Calculated results with some random noise added

α-Al2O3 (R-3c), F on O's site next to Zr on Al's site | approximate HSE (remark: some electrons of F_O–Zr_Al(-3) may be the host's own) | (-2/-3) CTL above the VBM 7.36 eV
wurtzite AlN (P63mc), S on N's site next to Zr on Al's site | approximate HSE | (+1/0) CTL above the VBM 3.51 eV
monoclinic HfO2, F_O-Nb_Hf associate | approximate HSE | (+1/0) CTL above the VBM 4.47 eV